Zn$_3$Sn$_2$Si$_4$ in #62
functional: ML-r²SCAN
worst-axis resistivity scaling figure of merit ρ$_0$ × λ: 121 ×10⁻¹⁶ Ω m²

Sr$_4$B$_4$Br$_5$ in #12
functional: ML-r²SCAN+rVV10
Im ε$_{inter}$ at ħω = 3 eV: 1.0

MnAl$_6$As in #123
functional: ML-r²SCAN
lowest unscreened intraband plasma energy over electric-field directions: 4.2 eV

Na5U2O4F9 in C2/c
functional: ML-r²SCAN
energy separation ΔE to the next valence band: 0.00 eV

Ag2OF5 in C2/m
functional: ML-r²SCAN
ρ$_{calc}$: 4.6 g/cm^3

ScCaO3 in Pnma
functional: ML-r²SCAN+U
vibrational contribution to the free energy at 100 K: 56 meV atom⁻¹

AuOF in Pmn21
functional: ML-r²SCAN+U and HSE06
longitudinal piezoelectric e constant maximised over direction: 0.2 C/m2

SrTiO$_3$ (110) [Pm$\bar{3}$m] deposited on NiSi$_3$P$_4$ (100) [I$\bar{4}$2m]
functional: ML-r²SCAN+rVV10
minimum atom–atom distance between film and substrate: 1.6 Å

YMg$_{16}$Zr$_2$Sc$_5$ in #123
functional: ML-r²SCAN
volume-normalised absorption cross-section of a small spherical particle in water over 700–1350 nm: 4.9 μm²/μm³

Mn$_2$NbVO$_6$ in #2
functional: ML-r²SCAN
mean-field estimate of the ordering temperature: 295 K

Zn$_3$Pd$_3$Ru$_2$C$_2$ in #162
functional: ML-r²SCAN
Debye temperature θ$_D$: 390 K

AlPtAgIn in #216
functional: ML-r²SCAN
Im ε$_{inter}$ at ħω = 0.5 eV: 19

Ra$_2$OS in #31, at 300 K
functional: ML-r²SCAN+rVV10
phonon frequency at which cumulative κ$_{lat}$ reaches 90% of the total: 101 cm^-1

La3Mg9Al24Bi9P in Immm
functional: ML-r²SCAN+rVV10
DOS at the Fermi level: 0.28 per eV per atom

Mo (100) [Im$\bar{3}$m] deposited on Si$_2$N$_2$O (110) [Cmc2$_1$]
functional: ML-r²SCAN+rVV10
interface dipole (ID): -0.8 eV

La$_2$B$_4$ZnSn$_3$ in #115
functional: ML-r²SCAN
lowest-energy plasmon: 14 eV